At the ML-r2SCAN+rVV10 level, amorphous 35.1Nb2O5-50TiO2-14.9HfO2 (mol%) (remark: a learned potential made the glass) shows an energy of formation of -3.10 eV per atom.
According to ML-r2SCAN+rVV10, amorphous 26.6Ta2O5-43.8HfO2-15.6Al2O3-14.1La2O3 (mol%) (remark: a learned potential made the glass) has an energy of formation of -3.41 eV per atom.
At the ML-r2SCAN+rVV10 level, amorphous Si0.66Al0.34O1.67N0.107 (remark: a learned potential made the glass) shows an energy of formation of -2.87 eV per atom.
According to ML-r2SCAN+rVV10, amorphous 43.9In2O3-47.5SnO2-8.6ZnO (mol%) (remark: a learned potential made the glass) has an energy of formation of -1.76 eV per atom.